ML estimates for possibly hypothetical materials (not first-principles results):

| crystal | symmetry | case | method | remark | result |
|---|---|---|---|---|---|
| In5Ag2I9 | P3_121, No. 152 | - | ML-r2SCAN | - | estimated band gap 1.82 eV |
| Sc4TeO5 | P4_222, No. 93 | - | ML-r2SCAN | - | bulk modulus 122 GPa |
| GePN3 | Pmn21 | (110) surface | ML-r2SCAN | - | ionization energy 6.86 eV |
| In0.8125Al0.1875As0.5P0.5/Hg0.375Zn0.625Se0.625Te0.375 heterojunction, strained to InP (001) | - | - | ML-HSE06 with spin–orbit coupling | this method failed a lab check | electron barrier from the first layer into the second -0.23 eV |
| amorphous Ta19.3Hf9.6Zr1.2O69.9 | - | - | ML-r2SCAN+rVV10 | a learned potential made the glass | formation energy -3.25 eV/atom |
| LaPtNiAl2 | P4/nmm, No. 129 | - | ML-r2SCAN | - | plasma frequency 4.04 eV |
| Ba5Cu | Cm | - | ML-r2SCAN | - | phonon-limited resistivity at 300 K 113 μΩ cm |
| (20-1) Y6TeSe2S3 surface | C2/m, No. 12 | - | ML-PBEsol | - | work function 3.11 eV |
| RbLiLaTaO5 | P4/nmm | (111) surface | ML-r2SCAN | - | surface energy 0.70 J/m2 |
| amorphous Ti18.9La7.7Nb4.9Ba3.5O65 | - | - | ML-r2SCAN+rVV10 | a learned potential made the glass | formation energy -3.41 eV/atom |
| amorphous tantalum-silicon-antimony-tellurium (23 at.% Ta, 52 at.% Si, 7 at.% Sb and 18 at.% Te) | - | - | ML-r2SCAN+rVV10 | a learned potential made the glass | density 6.68 g/cm³ |
| LaAgRuSi2 | C2, No. 5 | - | ML-r2SCAN | - | shear modulus 59 GPa |
| Pt with Ir in solid solution (400 K) | - | - | ML-r2SCAN | - | free energy of segregation to grain boundaries 0.03 eV |
| SrPbSiO5 | C2/c, No. 15 | - | ML-r2SCAN+U | - | static permittivity 17.8 |
| amorphous Ti27Bi7.6O65.4 | - | - | ML-r2SCAN with HSE06's shift | a learned potential made the glass; this method failed a lab check | estimated Tauc gap 3.73 eV |
| low-temperature Ru2Ge3 | - | As_Ge | ML-r2SCAN with HSE06 band edges | further charges may be stable | transition level above valence band (+1/0) 0.84 eV |
| AlVO4 (aluminum orthovanadate) | Cmcm, No. 63 | (011)-oriented surface | an ML model of the study of adsorption in HSE06+D4 (starting from r2SCAN's structures) | - | adsorption energy of H by HSE06+D4 -0.39 eV |
| YCo4Ga8 | I4/mmm | - | ML-r2SCAN | - | energy of formation -0.29 eV/atom |
| BaSr2Zr3O9 | C2, No. 5 | - | ML-HSE06 | - | estimated band gap 4.95 eV |
| Lu2InFe4Co3 | R3m, No. 160 | - | ML-r2SCAN | - | shear modulus 51 GPa |
| (010) BaCaTi2O6 surface | Amm2, No. 38 | - | ML-r2SCAN | - | ionization energy 6.07 eV |
| Fe (elemental iron) | Fm-3m, No. 225 | V_Fe migration, path: the easiest | ML-r2SCAN on a learned potential's paths | - | migration barrier 0.66 eV |
| Y3Mo/a-HfO2 interface, with 7 O/nm² at the interface | - | - | ML-r2SCAN | a learned potential made the glass | unrelaxed work of separation 3.42 J/m² |
| EuLu2O4 | Pnma, No. 62 | - | ML-r2SCAN | - | hole mass 30.8 m_e |
| Sr2BeCu3As4 | P-4m2, No. 115 | - | ML-r2SCAN | - | energy of formation -0.62 eV/atom |
| Zn5Ge5Te3W2O30 | P-1, No. 2 | temp. 300 K | ML-r2SCAN+U | - | isotopically pure lattice thermal conductivity 4.4 W/(m K) |
| Y4TeAuSeS | Amm2, No. 38 | - | ML-r2SCAN+rVV10 | - | energy of formation -1.69 eV/atom |
| SnBi2O4 | P4_2/mbc, No. 135 | temp. 300 K | ML-r2SCAN | - | isotopically pure lattice thermal conductivity 2.04 W/(m K) |
| Zr3Al2Te | P63/mmc | - | ML-r2SCAN | - | bulk modulus 102 GPa |
| Cs8Li3Al3Cd2Sb8 | Ibam, No. 72 | - | ML-r2SCAN+rVV10 | - | mean electron mass 0.68 m_e |
| (10-11) PdCrSe3 surface | R-3, No. 148 | - | ML-r2SCAN+rVV10 | - | work function 5.43 eV |
| Ni (nickel) | - | isolated Cu solute atom | ML-r2SCAN | - | heat of solution from its element 0.18 eV |